According to ML-r2SCAN, Pt2InZn6 in C2/m has an elastic tensor component C66 of 54.5 GPa. At the ML-r2SCAN level, Zn3Co2Y2 in C2/m, #12 shows an elastic tensor component C66 of 41.2 GPa. According to ML-r2SCAN, AlY6Si2 in Immm, #71 has an elastic tensor component C66 of 46.1 GPa. At the ML-r2SCAN level, YMg2Co in P-1 shows an elastic tensor component C66 of 28.1 GPa. According to ML-r2SCAN, Ta2Ti14Zn2GeRu in P4/mmm, #123 has an elastic tensor component C66 of 49.1 GPa. According to ML-r2SCAN, Ca3Au2Ga9 in Immm has an elastic tensor component C66 of 45.8 GPa. At the ML-r2SCAN level, Pd9Cu2Al in P4/mmm shows an elastic tensor component C66 of 76.8 GPa. According to ML-r2SCAN+rVV10, B10H14CdSi8O2 in P-1, #2 has an elastic tensor component C66 of 15.6 GPa. At the ML-r2SCAN level, WMg3N4 in Pmn21, #31 shows an elastic tensor component C66 of 61.1 GPa. According to ML-r2SCAN+rVV10, Ca3Ga2S6 in C2/c has an elastic tensor component C66 of 21.4 GPa. According to ML-r2SCAN, Sn4YCsS10 in P-1, #2 has an elastic tensor component C66 of 22.9 GPa. According to ML-r2SCAN, ScSr2O3I in P4/nmm, #129 has an elastic tensor component C66 of 72.8 GPa.